Machine-learning estimates, not calculations

α-quartz silicon dioxide, Be_Si–Zr_Si by ML-estimated HSE06 (remark: shallow levels aren't counted) -> transition level above valence band (-1/-2) 3.33 eV
ordered Hf₀.₅Zr₀.₅O₂ (space group Pc), Si_Zr–Zn_Zr, long-range-ordered alloy by ML-estimated HSE06 (remark: shallow levels aren't counted) -> transition level above valence band (-2/-4) 5.34 eV
wurtzite aluminum nitride, Li_Al–Mn_Al by surrogate HSE06 (remark: shallow levels aren't counted) -> transition level above valence band (0/-1) 1.74 eV
ferroelectric orthorhombic hafnia, N_O–S_O by surrogate HSE06 (remark: shallow levels aren't counted) -> transition level above valence band (+1/-1) 2.85 eV
monoclinic ZrO2 (space group P21/c), Cd on Zr's site next to a vacancy of O by ML-predicted HSE06 (remark: shallow levels aren't counted) -> transition level above valence band (0/-2) 4.12 eV
wurtzite GaN (space group P63mc), Cd on Ga's site next to Hf on Ga's site by surrogate HSE06 (remark: shallow levels aren't counted) -> transition level above valence band (+1/0) 0.07 eV
beta-gallium(III) oxide, Cu_Ga–Mo_Ga by ML-predicted HSE06 (remark: shallow levels aren't counted) -> transition level above valence band (+2/+1) 1.42 eV
diamond cubic Si (space group Fd-3m), Sb on Si's site next to Zn on Si's site by estimated HSE06 (remark: shallow levels aren't counted) -> transition level above valence band (0/-1) 0.29 eV